Estimated by a model fitted to DFT

ML-predicted r2SCAN+rVV10 predicts that orthorhombic Ru₂Si(010) on top of hexagonal Ti(101̄1) has a work of separation of 5.33 J/m2. ML-predicted r2SCAN+rVV10 gives Pm-3m FeNi3(100) on Fm-3m Cs2PtCl6(100) (remark: this method failed a lab check: work of separation) a work of separation of 0.43 J/m2. ML-predicted r2SCAN+rVV10 predicts that cubic CsF(100) on top of cubic BeS(100) has a work of separation of 1 J/m2. ML-predicted r2SCAN+rVV10 predicts that hexagonal Nb₂GaC(0001) on top of hcp Os(101̄0) has a work of separation of 6.22 J/m2. ML-predicted r2SCAN+rVV10 predicts that cubic ZrRh₃(110) on top of L21 Co₂FeAl(110) has a work of separation of 4.53 J/m2. ML-predicted r2SCAN+rVV10 gives Sb(0001) on RuO2(100) (rutile structure) (remark: this method has passed no lab check, and failed one on pairs that react) a work of separation of 0.7 J/m2. ML-predicted r2SCAN+rVV10 predicts that CsCl-type SmRh(110) on top of hexagonal NdGa₂(0001) has a work of separation of 2.61 J/m2. ML-predicted r2SCAN+rVV10 predicts that η′-Cu₆Sn₅(110) on top of cubic RuAl(100) has a work of separation of 4.24 J/m2. ML-predicted r2SCAN+rVV10 gives P63/mcm Zr5Si3(10-10) on P41212 MgAs4(101) (remark: this method failed a lab check: work of separation) a work of separation of 2.43 J/m2. ML-predicted r2SCAN+rVV10 gives tetragonal CuAlSe₂(101) on top of rhombohedral CdCl₂(0001) a work of separation of 0.16 J/m2. ML-predicted r2SCAN+rVV10 predicts that orthorhombic PtO₂(010) on top of fluorite CaF₂(110) has a work of separation of 0.43 J/m2. ML-predicted r2SCAN+rVV10 predicts that tetragonal GeO₂(110) on top of orthorhombic SrH₂(011) has a work of separation of 1.69 J/m2.